Learned estimates of DFT results for materials that may not exist (not first-principles results):

1. In2BiZn (space group P4/nmm), (111) surface: ML-r2SCAN+rVV10 surface energy 0.5 J/m²
2. monoclinic Ga8Zr24CN7 (space group P21/m): ML-DFT (r2SCAN) estimated E_gap 0.0 eV
3. NbB/InGaAs2(001): ML-r2SCAN with HSE06 band edges (remark: this method failed a lab check) ΦBn 0.0 eV
4. CoSi2(110) [Fm-3m] contact to LaSF(001) [P4/nmm]: ML-r2SCAN+rVV10 with HSE06 band edges (remark: this method failed a lab check) ΦBn -0.1 eV
5. IrCoO(BO3) (space group Pnma): ML-hybrid DFT (HSE06) estimated E_gap 2.8 eV
6. tetragonal CoBa2Ge3C2 (space group I4mm): ML-DFT (r2SCAN) bulk modulus B0 68 GPa
7. orthorhombic Sn2CaO5 (space group Cmcm), evaluated at temperature T = 300 K: ML-DFT (r2SCAN) lattice thermal conductivity κl in the absence of isotopic disorder 5 W m-1 K-1
8. Ga0.1875Al0.8125N–In0.0625Al0.1875Ga0.75N heterointerface (substrate: In0.125Al0.875N(10−10)): ML-HSE06+SOC (remark: this method failed a lab check) conduction band discontinuity ΔEc (positive if higher in the second layer) -0.9 eV
9. cubic SnCs2Fr6Sb4 (space group Fd-3m): ML-DFT (r2SCAN) mean κ_lat at 300 K with no phonon–isotope scattering (r2SCAN phonon BTE) 0.30 W m-1 K-1
10. monoclinic MnIr4Y8 (space group C2/m): ML-DFT (r2SCAN) bare plasma frequency ωpl 1.9 eV
11. cubic CoMg6O8 (space group Fm-3m): ML-r2SCAN+U shear elastic modulus 112 GPa
12. Sr0.5Pb0.5Zr0.25Sn0.75O3–Ba0.5Pb0.5Sn0.25Ti0.75O3 heterointerface (substrate: SrTi0.75Ge0.25O3(001)): an ML model of a dielectric-dependent hybrid+SOC (remark: this method failed a lab check) conduction band discontinuity ΔEc (positive if higher in the second layer) -1.4 eV
13. tetragonal Zn4PtIr3 (space group I4/mmm): ML-DFT (r2SCAN) r2SCAN plasma frequency 6.8 eV
14. Ti3Rh5/Si(110), with interfacial Er: ML-r2SCAN with HSE06 band edges (remark: this method failed a lab check; 4f levels left out) ΦBn 0.5 eV
15. triclinic CrSnB2O6 (space group P-1): ML-r2SCAN+U conduction-band effective mass 1.0 m₀
16. Si0.90625Ge0.0625Sn0.03125/Al0.1875Ga0.8125As on GaAs(110): ML-HSE06+SOC (remark: this method failed a lab check) conduction band discontinuity ΔEc (positive if higher in the second layer) 0.5 eV
17. orthorhombic VTiTlO5 (space group P212121): ML-r2SCAN+U bulk modulus B0 46 GPa
18. triclinic CsGeVSe4 (space group P-1): ML-r2SCAN+rVV10 estimated E_gap 0.8 eV
19. hexagonal SnSbCl (space group P63): ML-DFT (r2SCAN) formation energy from the elements -0.5 eV per atom
20. TaSn2/α-Ga2O3(0001): ML-r2SCAN with HSE06 band edges (remark: this method failed a lab check) ΦBn 1.1 eV
21. monoclinic Mo2TiSr3N3 (space group C2/m): ML-DFT (r2SCAN) bulk modulus B0 73 GPa
22. tetragonal Ni9MnV2 (space group P4/mbm): ML-DFT (r2SCAN) resistivity ρ at 300 K 32 micro-ohm cm
23. orthorhombic Co3H8OCl2 (space group Fdd2): ML-hybrid DFT (HSE06) electronic dielectric constant 3.3
24. tetragonal Sn2HfZr3N2 (space group P4mm): ML-DFT (r2SCAN) shear elastic modulus 61 GPa